# Learned estimates of DFT results for materials that may not exist

With ML-r2SCAN, we obtain for melt-quenched amorphous TiO2-Ta2O5-ZrO2-Al2O3 (molar ratio 53.8:25:17.9:3.2) (remark: a learned potential made the glass) an εs of 22.
With ML-r2SCAN, we obtain for amorphous Si26Ge16Te58 (remark: a learned potential made the glass) an εs of 14.
With ML-r2SCAN, we obtain for boron-carbon-nitrogen-hydrogen glass (24 at.% B, 8 at.% C, 34 at.% N and 34 at.% H, density 1.964 g/cm³) (remark: a learned potential made the glass) an εs of 5.2.
Calculations on La0.46As0.28Ge0.17Se0.09 glass with ML-r2SCAN (remark: a learned potential made the glass) yield an εs of 24.
With ML-r2SCAN, we obtain for amorphous Si55Zn34V11 oxide (remark: a learned potential made the glass) an εs of 6.8.
With ML-r2SCAN, we obtain for amorphous As43Fe39Te18 (remark: a learned potential made the glass) an εs of 20.
With ML-r2SCAN, we obtain for Sr0.48Si0.36Zr0.13Al0.03O1.5 glass (remark: a learned potential made the glass) an εs of 11.
Calculations on Zn0.36Hf0.26In0.21Sn0.17O1.54 glass with ML-r2SCAN (remark: a learned potential made the glass) yield an εs of 16.
Calculations on Ca0.64Si0.36O1.36 glass with ML-r2SCAN (remark: a learned potential made the glass) yield an εs of 10.
With ML-r2SCAN, we obtain for Al0.45Si0.4B0.15O1.7 glass (remark: a learned potential made the glass) an εs of 5.3.
With ML-r2SCAN, we obtain for amorphous La55Ca31Ga14 oxide (remark: a learned potential made the glass) an εs of 21.
Calculations on amorphous Ta77S23 oxide with ML-r2SCAN (remark: a learned potential made the glass) yield an εs of 16.
With ML-r2SCAN, we obtain for amorphous B oxynitride with 33% N (remark: a learned potential made the glass) an εs of 4.2.
With ML-r2SCAN, we obtain for Ta0.66Zr0.34O2.33 glass (remark: a learned potential made the glass) an εs of 20.
With ML-r2SCAN, we obtain for amorphous Ti70Ca30 oxynitride with 16% N (remark: a learned potential made the glass) an εs of 25.
Calculations on Te0.79Ta0.21 glass with ML-r2SCAN (remark: a learned potential made the glass) yield an εs of 27.